Approximate values: calculated results with some random noise added.

With exchange and correlation described by approximate HSE06, the E$_{bind}$ (positive if bound) for Fermi energy at the conduction band edge for the $\mathrm{Al_{Ga}}$–$\mathrm{Si_{Ga}}$ center in ZnGaInO$_4$ (P2/m, monoclinic, ordered alloy structure) is about 0.46 eV.
The approximate HSE06 metastable trap depth E$_c$ − E$_t$ (-2/-1) for the $\mathrm{Al_{Hf}}$–$\mathrm{Y_{Hf}}$ center in HfO$_2$ (Pca2$_1$, orthorhombic) is about 5.3 eV.
At the approximate HSE06 level, the barrier to long-range migration in three dimensions for migration of the Hf interstitial in diamond-cubic Ge (Fd-3m, cubic, doubly positive, unpaired electrons: 2) is 1.91 eV.
The short answer is that the approximate r2SCAN energy of the lowest-lying structure found with net charge +2 and pair distance 4.57 Å, referenced to the closest pair for the $\mathrm{F_{O}}$–$\mathrm{Nb_{Zr}}$ center in baddeleyite (ZrO$_2$) is about -0.2 eV.
Estimated energy of segregation from the silicon interior to the interface for N replacing Ge or Si at the interface between Si$_{0.75}$Ge$_{0.25}$ and the Si(001) substrate (sheet concentration of 0.84×10¹⁴ atoms/cm²) (remark: another sort of site lies lower; the alloy is an ordered stand-in; a nearly equal site gives another shift) (approximate r2SCAN): -0.16 eV.
Using approximate r2SCAN (Ansatz, on a learned potential's structure, mesh ang: 32), we find that the ΔE$_{seg}$ per defect for the copper Σ5(210) boundary with an interstitial carbon impurity at site #2 is about -1.06 eV.
Evaluating the trap level E$_t$ − E$_v$ (+2/+3) for the $\mathrm{N_{O}}$–$\mathrm{Y_{Zr}}$ center in ZrHfO$_4$ (Pc, monoclinic, ordered alloy structure) with approximate HSE06 gives about 1.9 eV.
The approximate PBE0 data give the trap level E$_t$ − E$_v$ (-4/-3) for the $\mathrm{F_{O}}$–$\mathrm{Hf_{Al}}$ center in α-Al$_2$O$_3$ (remark: some electrons of F_O–Hf_Al(-3) may be the host's own; some electrons of F_O–Hf_Al(-4) may be the host's own) as 7.83 eV.
Method: approximate HSE06 + SOC; property: E$_{seg}$ (bulk → site); structure: the antimony impurity occupying silicon site 1 in plane 3, surrounded by 4 Si, at an amorphous Ni$_{0.50}$Si$_{0.50}$ contact on silicon (sample 3); value: about -0.66 eV.
